Neural-network predictions for real and hypothetical materials.

Al on Si's site in Al3Si2Bi3O13 [C2/m] (in the growth that favours it most) was studied in ML-r²SCAN with HSE06 band edges (remark: further charges may be stable), where its formation energy with Fermi level in mid gap equals -0.06 eV.
Within ML-r2SCAN meta-GGA, a neutral Ru vacancy in V5FeRu4 [P4/mmm] (Ru-rich) is found to have a formation energy of 1.85 eV.
CaLu2O4 [Imma] was studied in ML-r2SCAN meta-GGA, where its shear modulus equals 63 GPa.
Within ML-HSE06 with spin–orbit coupling, the ZnCdSe (68.75% Zn)–AlGaAs (6.25% Al) heterointerface, pseudomorphic on GaAs(110) (remark: this method failed a lab check) is found to have a hole barrier from the first layer into the second of -0.76 eV.
Within ML-r²SCAN+rVV10, RbTlO [C2/m] is found to have an electron effective mass of 0.42 electron masses.
Au(111)/BaNb2O6(001) was studied in ML-r²SCAN+rVV10 with HSE06 band edges (remark: this method failed a lab check), where its electron barrier equals 1.21 eV.
A neutral Zn vacancy in Lu2ZnSe4 [Fd-3m] (Zn-rich) was studied in ML-r²SCAN+rVV10, where its formation energy equals 3.35 eV.
Within ML-r²SCAN+rVV10 with HSE06 band edges, Tl(0001)/MgMoN2(10-10), fit 4 (remark: this method failed a lab check) is found to have an electron barrier of 1.39 eV.
Cd2Zn2TeS3 [C2] was studied in ML-r²SCAN+rVV10, where its mean lattice thermal conductivity with one isotope of each element at 300 K by the Boltzmann equation in r2SCAN equals 6.3 W/(m K).
Within ML-r²SCAN+rVV10, Ba2InBi2F (011) [P212121] is found to have a surface energy of 0.58 J/m².
Ca6AlP5 [P63/mcm] was studied in ML-r²SCAN+rVV10, where its estimated band gap equals 1.04 eV.
C11H16O2S5 [P21] was studied in ML-r²SCAN+rVV10, where its hole mass equals 10.1 m_e.
Within ML-r2SCAN meta-GGA, Cu2Pd(SO4)2 [P-1] is found to have a formation energy of -1.08 eV per atom.
Within ML-r²SCAN+rVV10, Cu9O2(PO4)4(OH)2 [P-1] is found to have a bulk modulus of 97 GPa.
amorphous Si10Al61Se29 was studied in ML-r²SCAN+rVV10 (remark: a learned potential made the glass), where its Young's modulus equals 64 GPa.
Within ML-r²SCAN+rVV10, UTeSe [P-3m1] (remark: without LO-TO splitting) is found to have a highest zone-center phonon of 181 cm⁻¹.
Within ML-r2SCAN meta-GGA, a dilute Zn solute in Sn [I41/amd] is found to have a heat of solution from its element of 0.35 eV.
Within ML-r²SCAN+rVV10, a neutral Pd vacancy in Pd8AuBi2 [C2/m] (Pd-rich) is found to have a formation energy of 0.44 eV.
Ti2In2Co6Si [P4mm] was studied in ML-r2SCAN meta-GGA, where its phonon-limited resistivity at 300 K equals 30.7 μΩ cm.
Within ML-r²SCAN+rVV10, C13H11FO4 [P-1] is found to have a hole mass of 9.0 m_e.
Within ML-r²SCAN+rVV10, amorphous As19S37Se44 (remark: a learned potential made the glass) is found to have a formation energy of 0.05 eV/atom.
Within ML-r2SCAN meta-GGA, RaSi2S5 [Fd-3m] (at 300 K) is found to have an isotopically pure lattice thermal conductivity of 1.09 W/(m K).
ScTe(10-10)/GaAs(111)B, fit 2 was studied in ML-r²SCAN+rVV10 with HSE06 band edges (remark: this method failed a lab check), where its electron barrier equals 0.72 eV.
Na4In3B9Se15S5 [Pna21] was studied in ML-r²SCAN+rVV10, where its hole mass equals 3.6 m_e.
Within ML-TASK, Ra2SrTeO6 [Fm-3m] is found to have an estimated band gap of 5.05 eV.
Within ML-HSE06 with spin–orbit coupling, the InGaAs (56.25% In)–InAs heterointerface, pseudomorphic on Ge(110) (remark: this method failed a lab check) is found to have a hole barrier from the first layer into the second of -0.16 eV.
Within ML-HSE06 with spin–orbit coupling, the InPSb (56.25% Sb)–GaSb heterointerface, pseudomorphic on InP(001) (remark: this method failed a lab check) is found to have a hole barrier from the first layer into the second of -0.23 eV.
La7Zr (211) [Fm-3m] was studied in ML-r2SCAN meta-GGA, where its work function equals 2.91 eV.
Within ML-r²SCAN+rVV10, amorphous 47.7La2O3-28Al2O3-11.2Sc2O3-13.1PbO (mol%) (remark: a learned potential made the glass) is found to have a density of 5.51 g/cm³.
The (10-11) surface of CsGaN9Te2 [Imma] was studied in ML-r²SCAN+rVV10, where its surface energy equals 0.17 J/m².
Within ML-r²SCAN with HSE06 band edges, the Hf4CuSi4/6H-SiC(000-1) interface (remark: this method failed a lab check) is found to have an electron barrier of 0.91 eV.
TaBe2C2 [I4/mmm] was studied in ML-r2SCAN meta-GGA, where its estimated band gap equals 0.00 eV.